At the ML-HSE06 level, a (0 0 1)-oriented surface of AsBiMgSn (I212121) (from the bulk band edges) shows an ionization energy of 4.87 eV.